Estimated by a model fitted to DFT

We ran ML-r2SCAN+rVV10 on P6/mmm TaB2(0001) on Fddd TiSi2(010) and found that its work per unit area to separate the interface into two free surfaces is 4.56 J m⁻².
We ran ML-r2SCAN+rVV10 on the Au (100) (Fm3̄m)/PdTe (101̄0) (P6₃/mmc) interface and found that its work per unit area to separate the interface into two free surfaces is 1.39 J m⁻².
When the Sc₅Ge₃ (0001) (P6₃/mcm)/ZrGe (001) (Pnma) interface is calculated with ML-r2SCAN+rVV10, the work per unit area to separate the interface into two free surfaces is 2.45 J m⁻².
When I4/mmm TiAl3(001) on P21/m HfTe3(001) is calculated with ML-r2SCAN+rVV10, the work per unit area to separate the interface into two free surfaces is 1.66 J m⁻².
When the MnBi (101̄0) (P6₃/mmc)/BN (0001) (P6₃/mmc) interface is calculated with ML-r2SCAN+rVV10 (remark: this method failed a lab check: work of separation), the work per unit area to separate the interface into two free surfaces is 0.23 J m⁻².
We ran ML-r2SCAN+rVV10 on Zn(0001) on CoSi2(111) (fluorite structure) (remark: this method has passed no lab check, and failed one on pairs that react) and found that its reversible work per unit area to separate the interface into two free surfaces is 1.97 J m⁻².
We ran ML-r2SCAN+rVV10 on the Na₂O (111) (antifluorite structure)/Cu (111) interface (remark: this method failed a lab check: a work of adhesion's change between two substrates) and found that its reversible work per unit area to separate the interface into two free surfaces is 0.6 J m⁻².
We ran ML-r2SCAN+rVV10 on the WSi₂ (001) (I4/mmm)/YP (100) (Fm3̄m) interface and found that its work per unit area to separate the interface into two free surfaces is 1.55 J m⁻².
When Fm-3m Co2FeAl(100) on Fm-3m Ir(110) is calculated with ML-r2SCAN+rVV10, the work per unit area to separate the interface into two free surfaces is 5.17 J m⁻².
When I-42m Zr3GeO8(103) on I4/mmm Ba4Sb2O(101) is calculated with ML-r2SCAN+rVV10, the work per unit area to separate the interface into two free surfaces is 1.87 J m⁻².
When the NiMnSb (110) (F4̄3m)/CoCr₂O₄ (110) (Fd3̄m) interface is calculated with ML-r2SCAN+rVV10 (remark: this method failed a lab check: work of separation), the work per unit area to separate the interface into two free surfaces is 2.28 J m⁻².
We ran ML-r2SCAN+rVV10 on the MoSi₂ (101) (I4/mmm)/LaMg (100) (Pm3̄m) interface and found that its work per unit area to separate the interface into two free surfaces is 2.8 J m⁻².
We ran ML-r2SCAN+rVV10 on the HfRu (100) (Pm3̄m)/SiO₂ (110) (I4̄2d) interface (remark: this method failed a lab check: work of separation) and found that its work per unit area to separate the interface into two free surfaces is 2.99 J m⁻².
We ran ML-r2SCAN+rVV10 on I4mm BaSrTi2O6(110) [perovskite (100)] on I-42m Cu2ZnGeSe4(001) and found that its work per unit area to separate the interface into two free surfaces is 0.92 J m⁻².
When the TiIr₃ (111) (Pm3̄m)/Zn (0001) (P6₃/mmc) interface is calculated with ML-r2SCAN+rVV10, the work per unit area to separate the interface into two free surfaces is 3.25 J m⁻².
When the LiF (100) (Fm3̄m)/CuGaSe₂ (110) (I4̄2d) interface is calculated with ML-r2SCAN+rVV10, the work per unit area to separate the interface into two free surfaces is 0.2 J m⁻².
When Fm-3m Au(110) on F-43m TiCoSb(110) is calculated with ML-r2SCAN+rVV10 (remark: this method failed a lab check: work of separation), the work per unit area to separate the interface into two free surfaces is 2.65 J m⁻².
We ran ML-r2SCAN+rVV10 on the AlN (112̄0) (P6₃mc)/SnNb₂O₆ (100) (C2/c) interface and found that its work per unit area to separate the interface into two free surfaces is 1.2 J m⁻².
When the In (101) (I4/mmm)/CaSnO₃ (0001) (R3̄) interface is calculated with ML-r2SCAN+rVV10 (remark: this method failed a lab check: work of separation), the work per unit area to separate the interface into two free surfaces is 0.63 J m⁻².
When the TiSi₂ (021) (Cmcm)/Ag (110) (Fm3̄m) interface is calculated with ML-r2SCAN+rVV10, the work per unit area to separate the interface into two free surfaces is 1.97 J m⁻².
When the SrCO₃ (001) (Pnma)/SrBiO₃ (011) (P2₁/c) interface is calculated with ML-r2SCAN+rVV10, the work per unit area to separate the interface into two free surfaces is 1.13 J m⁻².
When C2/m In2Ge2O7(110) on P-3m1 Pr2O2S(01-11) is calculated with ML-r2SCAN+rVV10, the work per unit area to separate the interface into two free surfaces is 1.2 J m⁻².
When the Co₂FeSi (110) (Fm3̄m)/NdRhO₃ (100) (Pnma) interface is calculated with ML-r2SCAN+rVV10 (remark: this method failed a lab check: work of separation), the work per unit area to separate the interface into two free surfaces is 2.94 J m⁻².
We ran ML-r2SCAN+rVV10 on the Co (101̄1) (P6₃/mmc)/LaRh (010) (Cmcm) interface and found that its work per unit area to separate the interface into two free surfaces is 2.58 J m⁻².